Surrogate-model predictions (not calculations).

We ran ML-r2SCAN on Dy₃InC [Pm-3m, no. 221] and found that its Debye temperature is 327 K.